Within ML-r2SCAN with HSE06 band edges, a ScB2 contact to H-terminated diamond (001) (remark: this method failed a lab check) is found to have a φBn of 4.79 eV.

Within ML-r2SCAN with HSE06 band edges, a HfPt3 contact to c-BN (110) (remark: this method failed a lab check) is found to have a φBn of 2.94 eV.

a Ti3Pd5 contact to SiGe (110) was studied in ML-r2SCAN with HSE06 band edges (remark: this method failed a lab check), where its φBn equals 0.68 eV.

a Hf2Si contact to InGaP2 (110) was studied in ML-r2SCAN with HSE06 band edges (remark: this method failed a lab check), where its φBn equals 0.75 eV.

Within ML-r2SCAN with HSE06 band edges, Ni5Ga3 on AlGaAs2(001) (remark: this method failed a lab check) is found to have a φBn of 0.94 eV.

a Ta2AlC contact to Si (111) was studied in ML-r2SCAN with HSE06 band edges (remark: this method failed a lab check), where its φBn equals 0.32 eV.

Within ML-r2SCAN with HSE06 band edges, Lu3Si5 on InAlP2(001) (remark: this method failed a lab check) is found to have a φBn of 0.89 eV.

Within ML-r2SCAN with HSE06 band edges, an YIr2 contact to InP (001) (remark: this method failed a lab check) is found to have a φBn of 0.14 eV.

Within ML-r2SCAN with HSE06 band edges, WB on AlN(10-10) (remark: this method failed a lab check) is found to have a φBn of 2.67 eV.

an YPd3 contact to Si (001), with Sb segregation was studied in ML-r2SCAN with HSE06 band edges (remark: this method failed a lab check), where its φBn equals 0.42 eV.

an YC2 contact to GaP (110) was studied in ML-r2SCAN with HSE06 band edges (remark: this method failed a lab check), where its φBn equals 1.12 eV.

a Mo3Si contact to 4H-SiC (000-1) was studied in ML-r2SCAN with HSE06 band edges (remark: this method failed a lab check), where its φBn equals 1.44 eV.

a NbNi3 contact to AlN (000-1) was studied in ML-r2SCAN with HSE06 band edges (remark: this method failed a lab check), where its φBn equals 2.55 eV.

Within ML-r2SCAN with HSE06 band edges, ScPd on diamond(110) (remark: this method failed a lab check) is found to have a φBn of 4.36 eV.

a HfPt3 contact to Cd2SeTe (110) was studied in ML-r2SCAN with HSE06 band edges (remark: this method failed a lab check), where its φBn equals -0.11 eV.

Within ML-r2SCAN with HSE06 band edges, a CrSi contact to Si (111), with Pt segregation (remark: this method failed a lab check) is found to have a φBn of 0.62 eV.

Within ML-r2SCAN with HSE06 band edges, a ZrC contact to Si (110), with Ca segregation (remark: this method failed a lab check) is found to have a φBn of 0.38 eV.

Within ML-r2SCAN with HSE06 band edges, Pt2Ge on α-Ga2O3(0001) (remark: this method failed a lab check) is found to have a φBn of 1.58 eV.

Within ML-r2SCAN with HSE06 band edges, a SrGe contact to InAlP2 (110) (remark: this method failed a lab check) is found to have a φBn of 0.89 eV.

Within ML-r2SCAN with HSE06 band edges, a TiIr3 contact to AlN (0001) (remark: this method failed a lab check) is found to have a φBn of 3.18 eV.

Within ML-r2SCAN with HSE06 band edges, Pt2Te3 on Si(110) (remark: this method failed a lab check) is found to have a φBn of 0.65 eV.

Within ML-r2SCAN with HSE06 band edges, a CrP2 contact to Si (111) (remark: this method failed a lab check) is found to have a φBn of 0.50 eV.

YRh2 on F-terminated diamond(110) was studied in ML-r2SCAN with HSE06 band edges (remark: this method failed a lab check), where its φBn equals 0.80 eV.

a Ni3Sn4 contact to InAlAs2 (001) was studied in ML-r2SCAN with HSE06 band edges (remark: this method failed a lab check), where its φBn equals 0.62 eV.

Within ML-r2SCAN with HSE06 band edges, a V2Ga5 contact to Si (111), with Ag segregation (remark: this method failed a lab check) is found to have a φBn of 0.60 eV.

Within ML-r2SCAN with HSE06 band edges, a CrP2 contact to InGaP2 (001) (remark: this method failed a lab check) is found to have a φBn of 0.91 eV.

a TiIr contact to CdS (0001) was studied in ML-r2SCAN with HSE06 band edges (remark: this method failed a lab check), where its φBn equals -0.14 eV.

Within ML-r2SCAN with HSE06 band edges, a TiSi contact to diamond (001) (remark: this method failed a lab check) is found to have a φBn of 3.82 eV.

Within ML-r2SCAN with HSE06 band edges, a V2AlC contact to diamond (110) (remark: this method failed a lab check) is found to have a φBn of 4.40 eV.

a CoAl contact to O-terminated diamond (111) was studied in ML-r2SCAN with HSE06 band edges (remark: this method failed a lab check), where its φBn equals 3.41 eV.

Within ML-r2SCAN with HSE06 band edges, VNi2Ga on InAlP2(001) (remark: this method failed a lab check) is found to have a φBn of 0.95 eV.

YB12 on N-terminated diamond(110) was studied in ML-r2SCAN with HSE06 band edges (remark: this method failed a lab check), where its φBn equals 2.52 eV.